Machine-learning estimates, not calculations

Formula, Method, Remark, Work of interfacial separation [J/m2]
NaI(110)/ZrSe₃(001) stack, ML-estimated r2SCAN+rVV10, -, 0.23
Si(100)/SnSb₂Te₄(0001) stack, ML-estimated r2SCAN+rVV10, -, 0.85
Sb₂S₃(100)/RbGeI₃(100) stack, ML-estimated r2SCAN+rVV10, -, 0.29
Fm-3m Al(110) on I4/mcm W2B(211), ML-estimated r2SCAN+rVV10, -, 3.75
RuB₂(100)/Pt₂Si(101) stack, ML-estimated r2SCAN+rVV10, -, 3.13
CuSe₂(101)/HfN(100) stack, ML-estimated r2SCAN+rVV10, -, 2.38
AlInAs₂(001) [zincblende (100)]/Sr₃As₄(110) stack, ML-estimated r2SCAN+rVV10, -, 0.95
TiTe₂(0001)/cubic C(111) stack, ML-estimated r2SCAN+rVV10, this method failed a lab check: work of separation, 1.29
Pd₃Sn(100)/Co₂Al₉(001) stack, ML-estimated r2SCAN+rVV10, -, 4.38
FePd(101)/Ba₂ZnN₂(110) stack, ML-estimated r2SCAN+rVV10, this method failed a lab check: work of separation, 1.57
AlP(100)/BaCu₂O₂(001) stack, ML-estimated r2SCAN+rVV10, -, 2.07
Mo₂C(010)/YPt₂(111) stack, ML-estimated r2SCAN+rVV10, -, 3.84